Values estimated by a neural network for known or invented materials.

Compound; Space group; Case; Functional; Remark; Result
ilmenite-type calcium stannate (0001) deposited on hexagonal zinc sulfide (0001)A [4H polytype]; -; -; ML-r2SCAN+rVV10; this method failed a lab check; work of separation W_sep 0.51 J m-2
Ni3Sn4 on CdZnTe2(001); -; -; ML-r2SCAN with HSE06 band edges; this method failed a lab check; φBn 0.70 eV
AuCu3 on top of aluminum phosphide (001); -; -; ML-r2SCAN with HSE06 band edges; this method failed a lab check; φBn 0.81 eV
Cd3BeSe4; P-4; -; ML-G0W0 with spin-orbit coupling; -; predicted band gap Eg 2.29 eV
ScN; P6_3/mmc; point defect V_{Sc}; ML-r2SCAN+rVV10 with HSE06 band edges; further charges may be stable; ε(1+/0) − Ev 0.34 eV
SiGe2C3N6O3; P-1; (001) surface, from the bulk band edges; ML-r2SCAN+U; -; VBM depth below vacuum 7.46 eV
amorphous Al42Mg32Mo26 oxide; -; -; ML-r²SCAN; a learned potential made the glass; static dielectric constant ε0 10.7
(001)-oriented RbLaS4 surface; P4/nbm; -; ML-r²SCAN; -; hydrogen adsorption energy calculated with the r²SCAN functional 0.87 eV